Approximate values: calculated results with some random noise added.

The approximate r2SCAN (VASP, relaxed, spin orbit: False) number for the change in n-type Schottky barrier height of Sb substituting for Ge in the amorphous Ti0.50(Si,Ge)0.50 contact film on Si0.5Ge0.5 (site 4, 6 Ti neighbors, sample 21) is about 0.1 eV.
The entry for a phosphorus-site vacancy paired with a silicon-on-indium substitution (V(P)–Si(In)) in zinc-blende indium(III) phosphide records the approximate HSE06 hybrid DFT pair binding energy (positive = bound) for neutral pair from neutral constituents as 0.6 eV.
Checked the approximate r2SCAN+rVV10 interfacial work of separation for R-3 Ba2BiSbO6(10-14) on Fd-3m MgRh2O4(110) and got 1.58 J/m^2.
At the approximate r2SCAN meta-GGA level, the (0/+) defect level above the top of the valence band for a nitrogen substitutional paired with a germanium substitutional (N(C)–Ge(C)) in cubic diamond (carbon) is 2.7 eV.
If approximate r2SCAN meta-GGA is used for interstitial Cu at the Ge/Si(001) interface (sheet concentration of 1.69×10¹⁴ atoms/cm²) (remark: another sort of site lies lower), the resulting site energy w.r.t. the main interface site (substitutional, bulk-like Ge) is about -0.52 eV.
The entry for the PbTiO3/K0.5Ag0.5Ta0.5Sb0.5O3 interface grown on GdScO3(001) (remark: this method failed a lab check: barrier for electrons) records the approximate dielectric-dependent hybrid + SOC conduction band offset ΔE_c (positive if lower in PbTiO3) as 0.99 eV.
For a titanium-on-indium substitution paired with a magnesium-on-indium substitution (Ti(In)–Mg(In)) in bixbyite indium(III) oxide, we find the approximate HSE06 hybrid DFT pair binding energy (positive = bound) for neutral pair from neutral constituents to be about 2.34 eV.
Result for β-Al1.5In0.5O3/β-Ga2O3 on β-Al0.75Ga1.25O3(001), approximate dielectric-dependent hybrid + SOC level, conduction band offset ΔE_c (positive if lower in β-Al1.5In0.5O3): about -0.9 eV.
Modelling the orthorhombic ZrSi (010)/cubic La2Hf2O7 (110) interface (remark: this method failed a lab check: a barrier's change between two metals on one substrate) with approximate r2SCAN+rVV10 with HSE06 band edges, one finds that the Schottky barrier height for electrons is about 2.76 eV.
If approximate r2SCAN+rVV10 with HSE06 band edges is used for the 2D heterostructure W0.5Mo0.5Se2/PtS2 (remark: this method failed a lab check: barrier for holes), the resulting valence band offset ΔE_v (positive if lower in Mo0.5W0.5Se2) is about -1.3 eV.
With approximate HSE06 hybrid DFT, the impurity energy at the interface relative to the Si interior for B in place of Si at the interface of GaP on Si(001) (1.69×10¹⁴ per cm²) is -0.22 eV.
Applied to a monoclinic YTaO4 (001)/cubic Cs2TeCl6 (100) junction, approximate r2SCAN+rVV10 with HSE06 band edges gives the valence band offset ΔE_v (positive if lower in Cs2TeCl6) as about -1.58 eV.
